Estimates for ideal, clean interfaces

1. P63/mmc Er(10-10) on Pbcm TlF(100): estimated r²SCAN+rVV10 (remark: this method failed a lab check: work of separation) work of separation 1.27 J m⁻²
2. Hf(10-11) on top of Ca3WO6(010): estimated r²SCAN+rVV10 (remark: this method failed a lab check: work of separation) work of separation 2.81 J m⁻²
3. Mo2N(101) on top of Mg2Si(110): estimated r²SCAN+rVV10 (remark: this method failed a lab check: work of separation) work of separation 3.16 J m⁻²
4. Cmcm TiSi2(010) on P-6m2 InSe(0001): estimated r²SCAN+rVV10 (remark: this method failed a lab check: work of separation) work of separation 1.05 J m⁻²
5. AuSn4(001) on top of PaIr3(111): estimated r²SCAN+rVV10 work of separation 2.88 J m⁻²
6. Pnma ZrGe(110) on I4/mcm Pt3Ge(112): estimated r²SCAN+rVV10 work of separation 3.75 J m⁻²
7. Ir(001) on TaSi2(10−11) (C40 structure): estimated r²SCAN+rVV10 (remark: this method has passed no lab check, and failed one on pairs that react) work of separation 5.15 J m⁻²
8. ZrNi3(10-10) on top of CoPt(100): estimated r²SCAN+rVV10 work of separation 4.26 J m⁻²
9. Pm-3m NbRh3(111) on P63/mmc NbSe2(0001): estimated r²SCAN+rVV10 work of separation 2.06 J m⁻²
10. ErMg(110) on top of BaMoO3(100): estimated r²SCAN+rVV10 work of separation 3.07 J m⁻²
11. Fm-3m Pd(100) on Pnnm CaBr2(010): estimated r²SCAN+rVV10 (remark: this method failed a lab check: work of separation) work of separation 0.84 J m⁻²
12. Pnma PdGe(011) on R-3m LiPb(10-11): estimated r²SCAN+rVV10 work of separation 1.63 J m⁻²
13. Hf5Si3(10-11) on top of MgCl2(0001): estimated r²SCAN+rVV10 (remark: this method failed a lab check: work of separation) work of separation 0.41 J m⁻²
14. Cmcm DyCl3(021) on I-42m Cu2HgSiTe4(110): estimated r²SCAN+rVV10 work of separation 0.19 J m⁻²
15. Ir2P(110) on top of ZrPtGe(100): estimated r²SCAN+rVV10 work of separation 4.34 J m⁻²
16. La(111) on a Mg-terminated KMgF3(001) substrate: estimated r²SCAN+rVV10 (remark: this method failed a lab check: a work of adhesion's change between two substrates) work of separation 0.62 J m⁻²
17. Mg(0001) on a N-terminated Ta2N(−12−11) substrate: estimated r²SCAN+rVV10 (remark: this method has passed no lab check, and failed one on pairs that react) work of separation 2.45 J m⁻²
18. LiAlSi(110) on top of cubic CdS(110): estimated r²SCAN+rVV10 work of separation 1.66 J m⁻²
19. PtGe(101) on top of PbTe(110): estimated r²SCAN+rVV10 (remark: this method failed a lab check: work of separation) work of separation 1.06 J m⁻²
20. Li(110) on top of hexagonal YSi2(10-11): estimated r²SCAN+rVV10 work of separation 1.51 J m⁻²
21. TiSi(210) on top of In(110): estimated r²SCAN+rVV10 work of separation 1.48 J m⁻²
22. Pt2Si(101) on top of MoC(10-11): estimated r²SCAN+rVV10 work of separation 3.08 J m⁻²
23. Sr2Nb5O9(001) on top of BaSrTi2O6(110) [perovskite (100)]: estimated r²SCAN+rVV10 (remark: this method failed a lab check: work of separation) work of separation 3.35 J m⁻²
24. FeNi(100) on top of monoclinic BiVO4(010): estimated r²SCAN+rVV10 (remark: this method failed a lab check: work of separation) work of separation 2.06 J m⁻²